ML estimates for possibly hypothetical materials

With ML-r2SCAN, of the electrons alone, at long wavelengths, we obtain for GeSe (R3m) a birefringence of 0.667. With ML-HSE06, we obtain for BaSr2ZnPt2O8 (P21/c) a birefringence of 0.114. Calculations on PbMo2O6 (P-31m) with ML-r2SCAN+U and HSE06 yield a birefringence of 0.421. With ML-HSE06, we obtain for BaYCuTe2S (Cmcm) a birefringence of 0.108. With ML-HSE06, we obtain for CaAu2S4 (I41/a) a birefringence of 0.631. Calculations on BeH2 (Ibam) with ML-r2SCAN yield a birefringence of 0.040. With ML-r2SCAN, we obtain for PtSnO (Pca21) a birefringence of 0.101. Calculations on SrLu2Mg3Ge2O11 (Cmmm) with ML-r2SCANh, of the electrons alone, at long wavelengths yield a birefringence of 0.023. Calculations on Rb2Li4BePbS6 (I-42m) with ML-HSE06 yield a birefringence of 0.056. With ML-HSE06, we obtain for Ba3WO6 (C2/m) a birefringence of 0.025. Calculations on Rb2WO4 (C2/m) with ML-HSE06 yield a birefringence of 0.019. With ML-r2SCANh, of the electrons alone, at long wavelengths, we obtain for Ba6SrCaO8 (P-3m1) a birefringence of 0.003.